Predictions of a model fitted to DFT for known or invented materials (not first-principles results)

an ML model of the study of adsorption in HSE06 (starting from r²SCAN's structures) run on ZnTiNb2O8(201) (C2/c, no. 15) finished: energy of adsorption of CO from the Heyd–Scuseria–Ernzerhof (HSE06) functional = -0.4 eV
ML-r²SCAN run on Ho4BiS2 (Cmcm, no. 63) (remark: 4f levels left out) finished: estimated band gap = 0.0 eV
ML-r²SCAN+rVV10 run on Ba3Sr3Ge2S8 (R3) (remark: without LO-TO splitting) finished: highest optical phonon frequency at Γ = 312 cm⁻¹
ML-r²SCAN run on Fe2Pd3Ru3 (P-6m2) finished: average linear thermal expansion coefficient at 300 K = 11 10⁻⁶/K
ML-r²SCAN+rVV10 run on ordered BeTe0.2S0.8(100) (I-4m2, no. 119), from the bulk band edges finished: ionization potential (IP) = 5.7 eV
ML-r²SCAN run on Zr6AgAu (Imm2) finished: estimated band gap = 0.0 eV
ML-r²SCAN+U run on Sr3CoInO6 (R-3c, no. 167) finished: bulk elastic modulus = 128 GPa
ML-HSE06 run on KDyMg4S6 (R-3m) finished: E_form = -1.7 eV/atom